Surrogate-model predictions

ZnS (F-43m), Si migration by the vacancy mechanism, zinc-blende, on Zn's site, paired with a vacancy of Zn, charge -2 / surrogate HSE06 / energy barrier for diffusion (excluding formation): 1.85 eV
Au (Fm-3m), He_int, fcc / surrogate r2SCAN / kinetic barrier to long-range diffusion: 0.2 eV
alpha-GaN, Ga interstitial and the C-on-Ga substitution side by side / ML-predicted HSE06 (remark: shallow levels aren't counted) / ε(+1/0) referenced to the valence band edge: 2.88 eV
Al2O3, I(i) with charge -1, corundum / ML-r2SCAN / migration barrier: 1.57 eV
alpha-quartz SiO2, Be on Si's site next to Nb on Si's site / ML-estimated HSE06 / binding energy (positive if they attract) (Fermi level at the conduction band's bottom): -1.19 eV
tetragonal SrTiO3, 1NN complex of substitutional Sc on the Ti site with a single Te atom replacing O / surrogate HSE06 / binding energy of the pair in charge state +5: 0.51 eV
InGaZnO4 (P2/m), W on the In site next to a Mn interstitial, an ordered alloy / ML-estimated HSE06 / association energy for W_In(+2) + Mn_i(+1) → W_In–Mn_i(+3): -0.11 eV
4H-SiC, Sc on Si's site next to interstitial Cl / surrogate HSE06 (remark: shallow levels aren't counted) / transition level above valence band (0/-2): 2.81 eV
rutile SnO2, Ga on Sn's site next to Mg on Sn's site / estimated HSE06 / binding energy (positive if they attract) (Fermi level at the conduction band's bottom): -0.73 eV
bixbyite In2O3, Ca on the In sublattice paired with substitutional Si on the In site at nearest-neighbour distance / ML-estimated HSE06 / binding energy (positive if they attract) (Fermi level at the host's own trapped hole's level): 0.77 eV
germanium, interstitial Cr atom as a nearest neighbour of C at a site normally held by Ge / ML-HSE06 / complex binding energy with E_F at the valence band's top: 0.06 eV
wurtzite AlN, Lu_Al-N_i complex / ML-estimated HSE06 / binding energy (positive if they attract) (Lu_Al(0) + N_i(+3) → Lu_Al–N_i(+3)): 0.17 eV